Within ML-r²SCAN, DyZn5In3 (space group I4/mmm) is found to have a resistivity × MFP along the best axis of 18.5 ×10⁻¹⁶ Ω m².

Within ML-r²SCAN+rVV10, the interface between Co(0001) and NiSi(011) (remark: this method failed a lab check) is found to have a Young contact angle θY of 67 degrees.

Within ML-r²SCAN, the (100) surface of MgSi2O5 (space group Cmcm) is found to have an average surface stress (fxx + fyy)/2 (positive in tension) of 2.77 N/m.

Y2Mg5CuAu3 (space group Immm) was studied in ML-r²SCAN, where its transverse wave speed cT equals 1.81 km/s.

Within ML-r²SCAN, Ti3VAl2C2 (space group P3m1) is found to have a Young modulus of 300 GPa.

LaTaTeN2 (space group P1) was studied in ML-r²SCAN, where its electron DOS effective mass equals 0.87 m_0.

Within ML-r²SCAN, Sr3MgPtO6 (space group R-3c) is found to have a universal elastic anisotropy index of 0.189.

Y2(SO4)3 (space group R-3c) was studied in ML-r²SCAN, where its electron effective mass me* along the c direction equals 3.2 m_0.

Pd12CuAg3 (space group P4/mmm) was studied in ML-r²SCAN, where its reflectance trough wavelength equals 459 nm.

SrCuBS4 (space group I4/mcm) was studied in ML-r²SCAN+rVV10 and r²SCAN, where its electron Fröhlich coupling constant equals 1.34.

Within ML-r²SCAN, Sn8GaSb2 (space group C2/m) is found to have a largest intraband plasma frequency of 5.85 eV.

Within ML-r²SCAN+rVV10, ZnBS (space group Pnma) is found to have a formation energy per atom including spin-orbit coupling of -0.36 eV per atom.

Within ML-r²SCAN, Er2Ag2O2TeS (space group P4mm) is found to have a maximum clamped-film piezoelectric constant e31,f of 0.257 C/m².

the interface between Ir(001) and MoSi2(101) was studied in ML-r²SCAN+rVV10 (remark: this method failed a lab check), where its work of adhesion (capped at twice the metal surface energy) equals 5.2 J/m2.

Lu4Si2OCl2 (space group P6_3mc) was studied in ML-r²SCAN, where its calculated density equals 7.17 g/cm^3.

Al2MnRu (space group P4/mmm) was studied in ML-r²SCAN, where its C12 equals 82 GPa.